Surrogate-model predictions

ML-predicted r2SCAN+rVV10 predicts that a fcc Pd(110)/tetragonal BaTe2(101) stack (remark: this method failed a lab check: work of separation) has a separation work of 2.36 J m⁻².